Estimates, from a fitted model

# ML-estimated bulk modulus K [GPa]
Ca1.7Mg0.987Fe0.01Mn0.002C1.301O6 100
MgZrP2Pd2 [I-42d] 130
H2SeNiO5 54
As2O3Ti3Zr2 [Fm-3m] 160
EuRu0.15Rh1.85As2 80
BaHf(GeO3)3 100
Cr0.9Mn0.1 160
MnFe2Sb2(PS4)6 22
SiOsS 190
K0.5Cs1.5CoO2 33
Na2.85K0.15P 26
Mn2GeO [P6_3/mmc] 80
Mn2FeCo2Sn3Pd2 120
Ti3O8F2 52
Cs2SrTcHgBr10 13
Ca2N3 76
Co0.26Ni1.74Zn11 110
BaGeSn3O9 120
Pb8Te5 37
Ba2FeH6 42
Zr1.74Sn2.26 [Pm-3n] 100
Sr0.94Ca0.06TiO3 170
Cu2MnGeO6 100
Bi0.4Na0.6Ti0.3Zr0.7O3 120
P11Pd4In9 80
NaNd2FeTe5 41
Mn0.7Sn0.3SeO4 45
Ce2FeSn8 [P4/mmm] 65
BaH 22
MgH [Fm-3m] 44
BaB12 180
PbBO2I 34